Estimated by a model fitted to DFT

At the ML-r2SCAN+rVV10 level, a CoPt (100) (P4/mmm)/Pd<sub>4</sub>S (100) (P-42<sub>1</sub>c) junction shows a W<sub>sep</sub> of 3.47 J/m².

At the ML-r2SCAN+rVV10 level, a CoPt (001) (P4/mmm)/Mo<sub>2</sub>C (101) (Pbcn) junction shows a W<sub>sep</sub> of 4.44 J/m².

At the ML-r2SCAN+rVV10 level, a HfSiS (001) (P4/nmm)/K<sub>2</sub>SnCl<sub>6</sub> (100) (Fm-3m) junction (remark: this method failed a lab check: work of separation) shows a W<sub>sep</sub> of 0.21 J/m².

According to ML-r2SCAN+rVV10, a B<sub>6</sub>O (01-12) (R-3m)/ZnS (100) (F-43m) junction has a W<sub>sep</sub> of 2.49 J/m².

According to ML-r2SCAN+rVV10, P-3m1 CaMg2Sb2(0001) on R-3m Ge4As2Te7(0001) has a W<sub>sep</sub> of 0.45 J/m².

At the ML-r2SCAN+rVV10 level, the Ce (001)/B-type pentoxide-type Ta<sub>2</sub>O<sub>5</sub> (100) interface (remark: this method failed a lab check: a work of adhesion's change between two substrates) shows a W<sub>sep</sub> of 1.86 J/m².

At the ML-r2SCAN+rVV10 level, the AgMg (110)/rock salt-type LiCl (001) interface (remark: this method failed a lab check: a work of adhesion's change between two substrates) shows a W<sub>sep</sub> of 0.29 J/m².

At the ML-r2SCAN+rVV10 level, a BaB<sub>2</sub>Se<sub>6</sub> (001) (Cmce)/SrSnO<sub>3</sub> (001) (Pnma) junction shows a W<sub>sep</sub> of 0.55 J/m².

According to ML-r2SCAN+rVV10, P63/mmc Zn(10-10) on P3221 SiO2(10-11) (remark: this method failed a lab check: work of separation) has a W<sub>sep</sub> of 1.58 J/m².

According to ML-r2SCAN+rVV10, a Pt (100) (Fm-3m)/Tb<sub>2</sub>O<sub>2</sub>Te (103) (I4/mmm) junction (remark: this method failed a lab check: work of separation) has a W<sub>sep</sub> of 2.19 J/m².

According to ML-r2SCAN+rVV10, a Cu<sub>3</sub>Sn (100) (Pmmn)/4H SiC (10-10) junction (remark: this method failed a lab check: work of separation) has a W<sub>sep</sub> of 2.38 J/m².

According to ML-r2SCAN+rVV10, a Ti (0001) (P6<sub>3</sub>/mmc)/Sc<sub>2</sub>Se<sub>3</sub> (001) (Fddd) junction (remark: this method failed a lab check: work of separation) has a W<sub>sep</sub> of 1.97 J/m².

At the ML-r2SCAN+rVV10 level, a Pd<sub>4</sub>Se (100) (P-42<sub>1</sub>c)/OsSb<sub>2</sub> (010) (Pnnm) junction (remark: this method failed a lab check: work of separation) shows a W<sub>sep</sub> of 2.66 J/m².

According to ML-r2SCAN+rVV10, a HfS<sub>2</sub> (0001) (P-3m1)/ZrSiO<sub>4</sub> (110) (I4<sub>1</sub>/amd) junction has a W<sub>sep</sub> of 0.21 J/m².

According to ML-r2SCAN+rVV10, a SiC (110) (F-43m)/BeO<sub>2</sub>H<sub>2</sub> (001) (P2<sub>1</sub>2<sub>1</sub>2<sub>1</sub>) junction has a W<sub>sep</sub> of 2.3 J/m².

At the ML-r2SCAN+rVV10 level, an YF<sub>3</sub> (101) (Pnma)/YNbO<sub>4</sub> (010) (C2/c) junction shows a W<sub>sep</sub> of 0.89 J/m².